| Crystal | Symmetry | Method | ion-clamped dielectric constant |
|---|---|---|---|
| LiMg₄Ru₂H₁₃ | P6₃/mmc | ML-r2SCAN meta-GGA | 4.29 |